Estimated by a model fitted to DFT

Mo₃B₂(201) [P4/mbm]/TiAlN₂(001) [P4/mmm] [rock salt (100)] stack by estimated r²SCAN+rVV10 → W_sep 2.91 J/m^2